W2Mn2SiB4 (Immm), (013) surface | an ML model of the study of adsorption in HSE06 (starting from r2SCAN+rVV10's structures) | sulfur adsorption energy calculated with the HSE06 hybrid functional -1.78 eV
O12SbW2Y3 (Pc) | ML-DD-r2SCANH with spin-orbit coupling | predicted electronic band gap 3.44 eV
AlCuP4Si2 (I-42m) | ML-HSE06+D3 (remark: without LO-TO splitting) | highest optical phonon frequency at Γ 534 cm-1
monolayer GaSe on AuIn2(111) | ML-r2SCAN+rVV10 with HSE06 band edges (remark: this method failed a lab check) | Schottky barrier Φn 0.77 eV
amorphous In61Ga21Al13Sn5 oxide | ML-r2SCAN+rVV10 (remark: a learned potential made the glass) | volumetric mass density 6.15 g/cm3
C12H8CdN8S2 (P-1), native N interstitial | ML-DD-RSH-CAM (remark: further charges may be stable) | ε(+1/0) − Ev 1.85 eV
BBaS3 (P2_1/c), evaluated at temperature T = 300 K | ML-r2SCAN+rVV10 | phonon thermal conductivity of the isotopically pure crystal 0.92 W/(m K)
body-centered cubic molybdenum, dilute Ga impurity | ML-DFT (r2SCAN) | solution energy referenced to the solute's elemental chemical potential -0.22 eV
carbon (C) (P6_3/mmc), dilute Zr impurity | ML-r2SCAN+rVV10 | solution energy referenced to the solute's elemental chemical potential 5.09 eV
Na2Mg2FeH8 (Pbam) | ML-DFT (r2SCAN) | ΔEf -0.30 eV per atom
Ca5Mo2O32Re6 (P-1), evaluated at temperature T = 300 K | ML-DFT (r2SCAN) | phonon thermal conductivity of the isotopically pure crystal 0.84 W/(m K)
LaPt5Sn (P6_3/mmc), platinum–tin anti-site defect pair, charge: 0 | ML-DFT (r2SCAN) | close anti-site pair energy 1.75 eV